Values estimated by a neural network (not simulated directly)

We ran ML-DFT (r2SCAN) on Lu2ZrO5 (C2/m) and found that its valence-band hole effective mass is 2.7 m_0.